Estimates for ideal, clean interfaces

cubic Cu(110) on trigonal BaMg2P2(0001) by ML-r2SCAN+rVV10 (remark: this method failed a lab check: work of separation) -> work of separation (WoS) 1.71 J/m2
cubic MgPd(100) on cubic Ti2C(100) by ML-r2SCAN+rVV10 -> work of separation (WoS) 3.93 J/m2